Sr diffusion via vacancies in cubic SrZrO₃ in Pm-3m, no. 221 (ion charge: 2, path: the easiest) was studied in ML-HSE06 on a learned potential's paths, where its activation energy for migration equals 2.9 eV. monoclinic GdAgSn₆Zn₈Se₈S₈ in Cm, no. 8 was studied in ML-HSE06, where its predicted E_g equals 1.7 eV. The (111) surface of Sc2GeAs in Cmcm was studied in ML-r2SCAN, where its γ_surf equals 0.9 J/m^2. Within ML-HSE06 with spin–orbit coupling, an In₀.₂₅Al₀.₁₈₇₅Ga₀.₅₆₂₅N/Ga₀.₈₇₅Al₀.₁₂₅N heterostructure on GaN(10−10) (remark: this method failed a lab check) is found to have a CBO (Al₀.₁₂₅Ga₀.₈₇₅N − In₀.₂₅Al₀.₁₈₇₅Ga₀.₅₆₂₅N) of 0.5 eV. trigonal MgCo₂F₆ in P-31m, no. 162 was studied in ML-r²SCAN+U (remark: without LO-TO splitting), where its highest phonon wavenumber at q = 0 (without LO–TO splitting) equals 495 cm^-1. bilayer YGaBr was studied in ML-r²SCAN+rVV10 (remark: this method failed a lab check), where its work of adhesion (W_ad) equals 0.24 J/m^2. Rb2NaAlCl6 in P-31m was studied in ML-r²SCAN+rVV10 (remark: without LO-TO splitting), where its highest phonon wavenumber at q = 0 (without LO–TO splitting) equals 379 cm^-1. rhombohedral CaHfZn₁₇ in R3m, no. 160 was studied in ML-r2SCAN, where its ħω_p equals 4.0 eV. Within ML-HSE06, the (211) surface of AlSbO4 in F-43m (from the bulk band edges) is found to have a VBM depth below vacuum of 9.6 eV. the IrSb–a-HfSiO₄ interface was studied in ML-r2SCAN (remark: a learned potential made the glass), where its work of separation W_sep without relaxation equals 0.1 J/m^2. monoclinic CdZn₂Se₃ in Cc, no. 9 was studied in ML-r²SCAN and r²SCAN+rVV10, where its low-frequency dielectric constant equals 10. Within ML-r²SCAN+U, LaBO3 in R-3c is found to have an α_V/3 at room temperature of 6 ppm/°C. melt-quenched amorphous Si₄₃Te₂₅As₂₁Se₁₁ was studied in ML-r²SCAN+rVV10 (remark: a learned potential made the glass), where its energy of formation equals 0.0 eV per atom. amorphous Te46Al33Ti21 oxide was studied in ML-r2SCAN (remark: a learned potential made the glass), where its total dielectric constant (electronic + ionic) equals 15. Within ML-r²SCAN+rVV10 with HSE06 band edges, single-layer MoS₂/Cu₃Au(111) (remark: this method failed a lab check) is found to have a Φ_Bn of 0.5 eV. Within ML-HSE06, the (10-1) surface of ZnAs2O4 in P21/c (from the bulk band edges) is found to have a VBM depth below vacuum of 7.0 eV. Within ML-r2SCAN, amorphous Sb31As35Se34 (remark: a learned potential made the glass) is found to have a total dielectric constant (electronic + ionic) of 25. Within ML-r2SCAN, orthorhombic Ba₄NiAg₃Ge₄ in Imm2, no. 44 is found to have a shear modulus μ of 20 GPa. Within ML-r2SCAN, amorphous Al85O15 at 2.329 g/cm³ (remark: a learned potential made the glass) is found to have a total dielectric constant (electronic + ionic) of 15. Within ML-r²SCAN+rVV10 with HSE06 band edges, the WB(001) [I4₁/amd]/SnO₂(101) [P4₂/mnm] interface, lattice match 2 (remark: this method failed a lab check) is found to have a Φ_Bn of 0.0 eV. Within ML-r²SCAN+rVV10, CaAgScTe3 in Cmcm (remark: without LO-TO splitting) is found to have a highest phonon wavenumber at q = 0 (without LO–TO splitting) of 211 cm^-1. Within ML-HSE06 with spin–orbit coupling, a Ga₀.₇₅Al₀.₂₅Sb/InP₀.₈₇₅As₀.₁₂₅ heterostructure on GaSb(001) (remark: this method failed a lab check) is found to have a CBO (InAs₀.₁₂₅P₀.₈₇₅ − Al₀.₂₅Ga₀.₇₅Sb) of -0.7 eV. tetragonal CaSc₄Bi₃O₄ in P4/mmm, no. 123 was studied in ML-HSE06, where its predicted E_g equals 0.0 eV. a Ga₀.₇₅Al₀.₂₅As/Ge heterostructure on GaAs(001) was studied in ML-HSE06 with spin–orbit coupling (remark: this method failed a lab check), where its CBO (Ge − Al₀.₂₅Ga₀.₇₅As) equals -0.2 eV. Within ML-r²SCAN+rVV10, Ba3LaInSe6 in R-3c (remark: without LO-TO splitting) is found to have a highest phonon wavenumber at q = 0 (without LO–TO splitting) of 194 cm^-1. Within ML-HSE06 with spin–orbit coupling, a Ga₀.₈₁₂₅Al₀.₁₈₇₅As/Ge heterostructure on Ge(001) (remark: this method failed a lab check) is found to have a VBO (Al₀.₁₈₇₅Ga₀.₈₁₂₅As − Ge) of -0.7 eV. Within ML-r²SCAN+rVV10, orthorhombic HgCa₃Te₄ in Pmn2₁, no. 31 is found to have a Tr(κ_L)/3 of the isotopically pure material at room temperature (BTE, r2SCAN functional) of 0.7 W/(m·K). Within ML-RPBE, the (001) face of orthorhombic Y₁₅Al₂Zn₁₅Rh₃ in Imma, no. 74 is found to have an energy of oxygen adsorption with the revised Perdew–Burke–Ernzerhof (RPBE) functional of -2.6 eV. triclinic Ag₁₆Sc₈IrO₄(PO₄)₇ in P1, no. 1 was studied in ML-r2SCAN, where its predicted E_g equals 0.5 eV. Within ML-r2SCAN, orthorhombic Rb₂Pt₃SnS₆ in Ibam, no. 72 is found to have a low-frequency dielectric constant of 10. Within ML-r2SCAN, Hf₅Si₃/AlN(10-10) is found to have an interfacial energy of 2.1 J/m^2. monoclinic CdSb₂Se₄ in C2/m, no. 12 was studied in ML-r2SCAN, where its low-frequency dielectric constant equals 38.